Approximate values from a learned model

Calculations on Ti6AlSn (P21/m) with ML-r2SCAN yield an imaginary part of the interband dielectric function at 1.25 eV of 32.

With ML-r2SCAN, we obtain for Ca2Cu3AgAl4 (C2) an imaginary part of the interband dielectric function at 1.25 eV of 22.